Estimates for ideal, clean interfaces

MoSi-terminated Mo₃Si(001) covered by Ce(001) by ML-predicted r²SCAN+rVV10 (remark: this method has passed no lab check, and failed one on pairs that react) -> work of separation 3.12 J/m^2
Hf(0001) on NbN(110) (rock salt structure) by ML-predicted r²SCAN+rVV10 (remark: this method has passed no lab check, and failed one on pairs that react) -> work of separation 4.25 J/m^2